Output of a DFT surrogate for known or invented materials

film of tetragonal LaCuOSe (100) on monoclinic Sb₂AsS₂ (201̄) by ML-r2SCAN+rVV10 (remark: this method failed a lab check) => work of separation W_sep 0.59 J/m^2
film of tetragonal InGaSb₂ (100) [zincblende (110)] on tetragonal GeO₂ (110) by ML-r2SCAN+rVV10 (remark: this method failed a lab check) => work of separation W_sep 0.84 J/m^2
film of tetragonal BaTiO₃ (100) on cubic BAs (111)B, fit 2 by ML-r2SCAN+rVV10 (remark: this method failed a lab check) => work of separation W_sep 1.68 J/m^2
film of cubic ZrRh₃ (111) on tetragonal SnO₂ (100), fit 2 by ML-r2SCAN+rVV10 (remark: this method failed a lab check) => work of separation W_sep 2.71 J/m^2
film of tetragonal SnO (001) on orthorhombic Bi₂TeO₅ (100) by ML-r2SCAN+rVV10 (remark: this method failed a lab check) => work of separation W_sep 0.27 J/m^2
I4/mmm Ba2SnO4(001) on P63/mmc NiSb(0001) by ML-r2SCAN+rVV10 (remark: this method failed a lab check) => work of separation W_sep 1.37 J/m^2
Fd-3m Y2Ti2O7(110) on C2/c Y2SiO5(10-1) by ML-r2SCAN+rVV10 (remark: this method failed a lab check) => work of separation W_sep 1.33 J/m^2
film of orthorhombic LaRh (001) on MgGe (110) [P2₁3] by ML-r2SCAN+rVV10 (remark: this method failed a lab check) => work of separation W_sep 2.28 J/m^2
P4/nmm LaOF(101) on P42/mnm IrO2(100), fit 2 by ML-r2SCAN+rVV10 (remark: this method failed a lab check) => work of separation W_sep 1.86 J/m^2
film of fcc Pb (110) on trigonal Co₂AlSi₂ (0001) by ML-r2SCAN+rVV10 (remark: this method failed a lab check) => work of separation W_sep 1.42 J/m^2
film of tetragonal TeO₂ (101) on hexagonal CaIn₂P₂ (0001) by ML-r2SCAN+rVV10 (remark: this method failed a lab check) => work of separation W_sep 1.30 J/m^2
film of WC-type MoP (101̄0) on cubic RbCaF₃ (110) by ML-r2SCAN+rVV10 (remark: this method failed a lab check) => work of separation W_sep 0.53 J/m^2
film of cubic Li₂S (111) on cubic Bi₄Si₃O₁₂ (110) by ML-r2SCAN+rVV10 (remark: this method failed a lab check) => work of separation W_sep 0.73 J/m^2
film of bcc Li (110) on orthorhombic MgSiN₂ (010) by ML-r2SCAN+rVV10 (remark: this method failed a lab check) => work of separation W_sep 1.64 J/m^2
film of cubic TiC (100) on A-type Nd₂O₃ (0001) by ML-r2SCAN+rVV10 (remark: this method failed a lab check) => work of separation W_sep 1.29 J/m^2
film of hexagonal YCu₅ (101̄0) on fcc Ag (111), fit 2 by ML-r2SCAN+rVV10 (remark: this method failed a lab check) => work of separation W_sep 2.45 J/m^2
P-4m2 Si3Ge(210) [diamond structure (310)] on Pm-3m Mg3NF3(100) by ML-r2SCAN+rVV10 (remark: this method failed a lab check) => work of separation W_sep 1.01 J/m^2
film of orthorhombic Sr₃GeO (100) on hexagonal MgTe (101̄0) by ML-r2SCAN+rVV10 (remark: this method failed a lab check) => work of separation W_sep 0.97 J/m^2
film of PbFCl-type CaHBr (001) on hexagonal Ho (0001) by ML-r2SCAN+rVV10 (remark: this method failed a lab check) => work of separation W_sep 0.73 J/m^2
Pn-3m SiC2N4(100) on Fm-3m LiBr(100) by ML-r2SCAN+rVV10 (remark: this method failed a lab check) => work of separation W_sep 0.40 J/m^2
film of cubic SiGe (110) on tetragonal Ca₄Sb₂O (001) by ML-r2SCAN+rVV10 (remark: this method failed a lab check) => work of separation W_sep 0.76 J/m^2
film of orthorhombic CaZrO₃ (010) on cubic SrS (100) by ML-r2SCAN+rVV10 (remark: this method failed a lab check) => work of separation W_sep 1.40 J/m^2
film of hexagonal WC (101̄0) on monoclinic ZrSe₃ (001) by ML-r2SCAN+rVV10 (remark: this method failed a lab check) => work of separation W_sep 0.39 J/m^2
Fd-3m MgRh2O4(110) on P-4m2 InGaP2(100) [zincblende (110)] by ML-r2SCAN+rVV10 (remark: this method failed a lab check) => work of separation W_sep 2.61 J/m^2
R-3 BaSnF6(10-10) on R3m GeTe(11-20) by ML-r2SCAN+rVV10 (remark: this method failed a lab check) => work of separation W_sep 0.19 J/m^2
film of tetragonal TlInSe₂ (110) on cubic Si (100), fit 2 by ML-r2SCAN+rVV10 (remark: this method failed a lab check) => work of separation W_sep 0.74 J/m^2
film of bcc W (100) on rhombohedral In₅Cl₉ (101̄1) by ML-r2SCAN+rVV10 (remark: this method failed a lab check) => work of separation W_sep 1.76 J/m^2
film of trigonal La₂O₃ (011̄1) on α-CdP₂ (100) by ML-r2SCAN+rVV10 (remark: this method failed a lab check) => work of separation W_sep 0.73 J/m^2
Cmcm ScGe2(010) on Fm-3m Na2Te(111) by ML-r2SCAN+rVV10 (remark: this method failed a lab check) => work of separation W_sep 0.54 J/m^2
film of tetragonal Y₂Ge₂O₇ (001) on rhombohedral BaTiF₆ (112̄0) by ML-r2SCAN+rVV10 (remark: this method failed a lab check) => work of separation W_sep 0.73 J/m^2
film of cubic Nb₃Pt (100) on tetragonal Cu₂WS₄ (001) by ML-r2SCAN+rVV10 (remark: this method failed a lab check) => work of separation W_sep 2.05 J/m^2
film of trigonal SrMg₂Sb₂ (0001) on trirutile MgSb₂O₆ (101) by ML-r2SCAN+rVV10 (remark: this method failed a lab check) => work of separation W_sep 1.78 J/m^2